# ML estimates for real and hypothetical materials

- MgBe3Te4 in C2: ML-GW (G0W0 from r2SCAN) predicted band gap 3.43 eV
- Ag4Hf3S8 in P4332: ML-hybrid DFT (HSE06) predicted band gap 2.05 eV
- MgCa3O4 in P63mc: ML-DD-r2SCANH with spin-orbit coupling predicted band gap 6.45 eV
- SrCaNb8O11 in Imm2: ML-hybrid DFT (HSE06) predicted band gap 0.00 eV